Machine-learning estimates, not calculations

Crystal & Method & Remark & Work of separation W$_{sep}$ [J m-2] \\
\hline
R-3m Bi2Te2Se(0001) on P63/mmc Zr2N2S(0001) & ML-predicted r2SCAN+rVV10 & - & 0.33 \\
orthorhombic Ba$_{2}$ZnBi$_{2}$(010) deposited on cubic rubidium iodide (100) & ML-predicted r2SCAN+rVV10 & - & 0.46 \\
cubic copper(110) deposited on tetragonal tin(101) & ML-predicted r2SCAN+rVV10 & - & 2.22 \\
Im-3m Ta(110) on Pm-3m ScAl3(110) & ML-predicted r2SCAN+rVV10 & - & 3.52 \\
cubic iron(100) deposited on hexagonal strontium(10-10) & ML-predicted r2SCAN+rVV10 & - & 1.76 \\
cubic TmIn$_{3}$(110) deposited on cubic magnesium aluminate (110) & ML-predicted r2SCAN+rVV10 & this method failed a lab check: work of separation & 1.43 \\
cubic niobium(111) deposited on rhombohedral bismuth selenide (0001) & ML-predicted r2SCAN+rVV10 & this method failed a lab check: work of separation & 2.94 \\
rhombohedral NaInS$_{2}$(10-14) deposited on tetragonal InGaAs$_{2}$(100) [zincblende (110)] & ML-predicted r2SCAN+rVV10 & - & 0.61 \\
cubic ruthenium ditelluride (100) deposited on tetragonal HgCdTe$_{2}$(100) [zincblende (110)] & ML-predicted r2SCAN+rVV10 & - & 0.57 \\
tetragonal CdZnTe$_{2}$(112) [zincblende (110)] deposited on tetragonal copper aluminum ditelluride (001) & ML-predicted r2SCAN+rVV10 & - & 0.42 \\
cubic LuMg(110) deposited on monoclinic Pd$_{7}$Se$_{2}$(10-1) & ML-predicted r2SCAN+rVV10 & - & 4.05 \\
cubic ScRh$_{3}$(100) deposited on hexagonal titanium(0001) & ML-predicted r2SCAN+rVV10 & - & 6.26 \\
trigonal calcium metaantimonate (10-12) deposited on tetragonal CZTS(100) & ML-predicted r2SCAN+rVV10 & - & 1.05 \\
cubic lanthanum nitride (100) deposited on tetragonal Ba$_{3}$TiS$_{5}$(001) & ML-predicted r2SCAN+rVV10 & - & 0.54 \\
cubic hafnium carbide (100) deposited on tetragonal tungsten disilicide (110) & ML-predicted r2SCAN+rVV10 & - & 2.84 \\
cubic CuAu$_{3}$(111) deposited on orthorhombic V$_{3}$B$_{4}$(001) & ML-predicted r2SCAN+rVV10 & - & 3.58 \\